Properties predicted by machine learning (not simulated directly):

We ran ML-hybrid DFT (HSE06) on an O self-interstitial in orthorhombic SrTeO₄ [No. 60] (remark: further charges may be stable) and found that its transition level above valence band (+1/0) is 1.8 eV.
When interstitial C in Al2CO5 [Pnnm] is calculated with ML-r2SCAN with HSE06 band edges (remark: further charges may be stable), the transition level above valence band (+1/0) is 3.5 eV.
We ran ML-DD-RSH-CAM on a substitutional Zr impurity at the Ta site in monoclinic SrTaF₇ [No. 11] (remark: further charges may be stable) and found that its transition level above valence band (+1/0) is 2.3 eV.
When a substitutional N impurity at the S site in tetragonal PdS [No. 84] is calculated with ML-r2SCAN with HSE06 band edges (remark: further charges may be stable), the transition level above valence band (+1/0) is 0.4 eV.